# Neural-network predictions for materials that may not exist

At the ML-DFT-r2SCAN level, the neutral point defect v(N) in W3TaZr22V7N33 (P4mm, #99) (N-rich) shows a formation energy of 0.61 eV.
At the ML-r²SCAN+rVV10 level, C24H12I4N2 (P-1, #2) shows a hole effective mass of 2.66 m_e.
According to ML-DFT-r2SCAN, the (011) surface of MnAlVNi10 (P21/c) has a WF of 4.52 eV.
According to ML-r²SCAN+rVV10 with HSE06 band edges, MoTe2(0001) (P63/mmc) on a BaZrO3(110) (Pm-3m) substrate has a valence band offset E_v(film) − E_v(substrate) of 1.99 eV.